Among its properties, Ba₀.₉₂Si₄.₇₇Sb₇.₂₃Ni₄ has an ML-estimated polycrystalline shear modulus of 40.6 gigapascals.